ML estimates for possibly hypothetical materials:

[ML-DFT-r2SCAN] amorphous Fe70Si17Ba13 (remark: a learned potential made the glass): density = 6.0 g/cm³
[ML-DFT-r2SCAN] Ti in P63/mmc, #194, dilute Si impurity: heat of solution from its element = -1.4 eV